Al-doped Mo at 450 K; ML-r2SCAN meta-GGA; ΔG_seg at grain boundaries: -0.25 eV